Values estimated by a neural network.

When the (110) surface of Fe2ScSbS5 (space group P-1) is calculated with ML-r2SCAN+rVV10, the ionization energy is 5.09 eV.
We ran ML-r2SCAN+rVV10 on the (0001) surface of Ba3Nb2S8 (space group R-3m) and found that its ionization energy is 4.55 eV.
When the (0001) surface of NaSnP (space group R-3m) is calculated with ML-r2SCAN+rVV10, the ionization energy is 2.33 eV.
We ran ML-r2SCAN on the (02-21) face of CaLaS3 (space group R-3, rhombohedral) and found that its ionization energy is 5.10 eV.
We ran ML-r2SCAN+rVV10 on the (103) face of Ag2CdGeSe4 (space group I-4, tetragonal) and found that its ionization energy is 5.69 eV.
When the (21-30) face of BaGa2O4 (space group P6_322, hexagonal) is calculated with ML-r2SCAN, the ionization energy is 5.24 eV.
We ran ML-r2SCAN on the (001) surface of YF3 (space group C2/m) and found that its ionization energy is 9.06 eV.
We ran ML-r2SCAN on the (010) face of Zn2InPN4 (space group Pc, monoclinic) and found that its ionization energy is 5.06 eV.